A fitted model's guesses for real and hypothetical materials (not calculations).

| Formula | Space group | Case | Method | Remark | Result |
|---|---|---|---|---|---|
| Ti9CsN12 | C2/m, monoclinic | (10-1) facet | ML-r²SCAN | - | γ_surf 0.7 J/m2 |
| CaScPdCu | Amm2 | - | ML-r²SCAN | - | ΔEf -0.4 eV/atom |
| BiCa4H6N3O16 | P-62m, hexagonal | - | ML-r²SCAN | without LO-TO splitting | highest Γ-point phonon frequency 3761 cm^-1 |
| AlGeTe3 | R-3, rhombohedral | (01-15) facet | ML-r²SCAN | - | γ_surf 0.2 J/m2 |